Estimates for ideal, clean interfaces

When the AlGaN2 (100) [wurtzite (11-20)]/RbF (100) interface is calculated with estimated r2SCAN+rVV10, the ideal work of separation is 0.57 J/m2. We ran estimated r2SCAN+rVV10 on CoAl (110) on CaF2 (111) (remark: this method failed a lab check: a work of adhesion's change between two substrates) and found that its ideal work of separation is 0.38 J/m2. When the ScPt3 (100)/CdTe (100) interface is calculated with estimated r2SCAN+rVV10 (remark: this method failed a lab check: work of separation), the ideal work of separation is 1.99 J/m2. We ran estimated r2SCAN+rVV10 on the ScRh3 (100)/ZrMo2O8 (001) interface (remark: this method failed a lab check: work of separation) and found that its ideal work of separation is 2.1 J/m2. We ran estimated r2SCAN+rVV10 on the NbB2 (0001)/Zr (0001) interface and found that its ideal work of separation is 7.52 J/m2. When the ZrRh3 (111)/LaZn5 (0001) interface is calculated with estimated r2SCAN+rVV10, the ideal work of separation is 3.88 J/m2. We ran estimated r2SCAN+rVV10 on Pnma TiB(210) on Fm-3m Au(100) and found that its ideal work of separation is 3.06 J/m2. When P-31c Ti3O(10-11) on Pnma Ca2SiO4(100) is calculated with estimated r2SCAN+rVV10 (remark: this method failed a lab check: work of separation), the ideal work of separation is 1.43 J/m2. When the MgPd (111)/TiB2 (10-11) interface is calculated with estimated r2SCAN+rVV10, the ideal work of separation is 2.77 J/m2. We ran estimated r2SCAN+rVV10 on Li (110) on tetragonal zirconia-type ZrO2 (101) (remark: this method failed a lab check: a work of adhesion's change between two substrates) and found that its ideal work of separation is 1.33 J/m2. When Pm-3m HoHg(111) on P63/mmc Ta2GaC(0001) is calculated with estimated r2SCAN+rVV10, the ideal work of separation is 3.31 J/m2. When the RbN3 (001)/Hg3S2Cl2 (100) interface is calculated with estimated r2SCAN+rVV10, the ideal work of separation is 0.4 J/m2.